largely disordered AlMg on amorphous Al2O3 by ML-DFT-r2SCAN (remark: a learned potential made the glass) => unrelaxed work of separation 2.0 J/m²
MgAl$_4$As$_4$S (space group #160), N$_\text{S}$ defect by ML-r2SCAN+rVV10 with HSE06 band edges (remark: further charges may be stable) => transition level above valence band (+1/0) 0.0 eV
a-Al$_2$O$_3$ with an AuMo metal gate by ML-DFT-r2SCAN (remark: a learned potential made the glass) => unrelaxed work of separation 0.9 J/m²
OCuCe2 (space group Cmcm) by ML-DFT-r2SCAN => predicted band gap 0.0 eV